Estimated by a model fitted to DFT

Formula, System, Method, Remark, Transition level ε(0/-) measured from the VBM [eV]
baddeleyite-type HfO2, F–Na complex (F_O–Na_i), estimated HSE06 hybrid DFT, shallow levels aren't counted, 5.6